Calculated results with some random noise added

Formula, Symmetry, Case, Method, Remark, Result
α-Al2O3, R-3c, Ti dopant on an Al site complexed with a Zr dopant on an Al site, approximate HSE06, -, binding energy of the complex (> 0 is attractive) for Fermi level at the conduction band minimum 0.74 eV
zircon-type ZrSiO4, -, F dopant on an O site complexed with a F dopant on an O site, approximate HSE06, F_O–F_O(0) has rearranged away from the named sites; the host may rearrange around F_O–F_O(0); the host may rearrange around F_O(-1), binding energy of the complex (> 0 is attractive) for (F_O–F_O)^0 from F_O^-1 + F_O^+1 0.98 eV
bromellite (BeO), -, B dopant on a Be site complexed with a F dopant on an O site, approximate HSE06, B_Be–F_O can rearrange into a lower defect, binding energy of the complex (> 0 is attractive) for (B_Be–F_O)^+1 from B_Be^0 + F_O^+1 1.56 eV
ZrHfO4, Pc, "Ti dopant on a Hf site complexed with an interstitial H atom, an ordered alloy", approximate HSE06, -, binding energy of the complex (> 0 is attractive) for (Ti_Hf–H_i)^-3 from Ti_Hf^-2 + H_i^-1 -0.01 eV